Estimates, from a fitted model

Columns: ML-estimated room-temperature thermal conductivity [W m⁻¹ K⁻¹]; ML-estimated volume per atom [Å³ per atom]; ML-estimated enthalpy of formation ΔH_f [eV/atom]; ML-estimated highest phonon frequency [cm-1]; ML-estimated Debye temperature Θ_D [K]
cadmium beryllium telluride Cd₀.₉₆Be₀.₀₄Te is 2.80 32.8 -0.49 272 161
Al0.55In0.45As is 7.6 24.8 -0.45 363 306
Pr₂Ge₂O₇ is 2.16 13.55 -2.89 838 423
lithium yttrium praseodymium fluoride LiY₀.₉₈Pr₀.₀₂F₄ is 5.4 11.98 -4.07 461 428
HoFe4Te12 is 1.05 24.8 -0.34 246 242
Na₃SeF is 2.56 18.47 -1.92 275 359
Mn3Ge2Se6 is 2.73 23.2 -0.60 309 196
TcS₀.₈Se₁.₂ is 10.4 18.79 -0.61 425 296
monoclinic KNi₂.₈₈Cu₀.₁₂P₃O₁₁ (P2₁/c) is 3.79 11.67 -2.17 1184 535
neodymium lanthanum arsenide NdLa₄As₁₂ is 1.73 23.9 -1.04 238 267
Nb-In-Co-Sn compound NbIn₀.₈Co₀.₂Sn is 3.46 20.5 -0.22 271 278
MnP₂Se₆ is 4.31 24.8 -0.32 469 177
Na₀.₀₅₅Cu₀.₄₉₅Ag₀.₄GaTe₂ is 1.70 28.3 -0.35 219 199
rhombohedral Sb₂Te₂.₂₅S₀.₇₅ (R3̄m) is 0.97 30.0 -0.16 198 175
R-3m BaSeO2 is 1.87 19.44 -2.08 684 241
Ba2SiH4O6 is 1.33 12.13 -2.31 2779 329
Al₂AsS is 14.2 22.0 -0.90 455 318
zirconium tantalum boride Zr₀.₈₉Ta₀.₁₁B₂ is 90 10.11 -1.03 806 854
Cs₂GeS₃ is 0.79 33.8 -1.18 444 145
vanadium palladium sulfide V₂PdS₆ is 12.6 17.66 -0.75 435 286
gadolinium lead iron oxide Gd₂.₈₈Pb₀.₁₂Fe₅O₁₂ is 4.04 12.12 -2.51 734 485
cubic barium aluminum tantalum oxide Ba₂AlTaO₆ (Fm3̄m) is 4.44 12.77 -3.40 788 484
silver indium oxide AgInO₃ is 5.7 12.43 -0.90 626 361
LaGe₁₂Ru₄ is 2.81 17.29 -0.35 299 362